Estimates, from a fitted model

For each compound: ML-estimated enthalpy of formation [eV/atom]; ML-estimated mean atomic volume [Å³/atom]; ML-estimated highest phonon frequency [cm-1]; ML-estimated thermal conductivity [W/(m K)]; ML-estimated bulk modulus B [GPa]
Eu₅Ir₃: -0.47, 26, 154, 3.12, 59
TbOF (P4/nmm, #129): -4.19, 13.5, 517, 4.61, 137
GdBr3H12O6: -1.30, 12.3, 3072, 1.33, 23.5
HfAg₃: -0.08, 17.8, 168, 45.8, 117
Sn₃As: -0.10, 26, 151, 18.4, 51
TbTeBr: -1.82, 34, 184, 1.45, 25.5
H₄BrClO₄: -0.32, 12.8, 3065, 1.00, 12.0
Ba₇W₄O₁₉: -2.91, 14.9, 860, 1.76, 83
tellurium dichloride: -0.51, 30, 314, 1.22, 14.9
Li0.25Na0.75AlO2: -2.97, 11.9, 862, 3.78, 78
Lu₀.₇Gd₀.₃CoO₂.₉₆₈: -2.62, 10.3, 694, 3.60, 206
Cu₂P: -0.13, 13.0, 316, 36.6, 118
Na₃Bi₄BrO₇: -1.48, 17.9, 617, 1.03, 38.8
calcium metaplumbate: -1.99, 13.7, 591, 2.77, 130
Ni1.1Sn0.9W: 0.01, 16.1, 262, 11.9, 183
RuGe3 (P42/mnm): -0.22, 16.6, 299, 3.96, 131
KSn2Br5: -1.13, 32, 174, 0.498, 15.4
NbAl₁.₅₇Cu₀.₄₃: -0.47, 15.4, 475, 27.7, 158
Ta₃Pt₂: -0.52, 16.7, 221, 9.2, 268
Li₅Au₃F₁₄ (P4/mnc, #128): -2.06, 11.7, 600, 1.63, 38.4
Ce4Ho2SO8: -3.77, 16.5, 525, 2.83, 119
Fe₂.₈₂Ni₀.₀₁O₄: -1.69, 10.1, 631, 10.2, 213
Mg₇Sc₆: -0.10, 23, 262, 24.9, 50.1
Ho₆TiS₁₁: -2.16, 21, 375, 1.08, 79
SrNd₂Mn₃S₇: -1.77, 22, 330, 1.30, 67
MoF₂: -2.21, 13.8, 502, 3.89, 57
phosphorus pentachloride (P2₁/c, #14): -0.76, 28, 607, 1.17, 7.5
KRb3Mo2O8 (P-3m1): -2.22, 19.5, 925, 1.40, 26.7
Dy₄FeP₁₂: -0.93, 17.6, 454, 2.81, 98
Ga₆Nb₅: -0.37, 16.4, 295, 14.9, 159
yttrium sesquitelluride: -1.61, 34, 178, 1.69, 39.1
Nb₂SrF₁₂: -3.43, 14.8, 731, 1.24, 24.1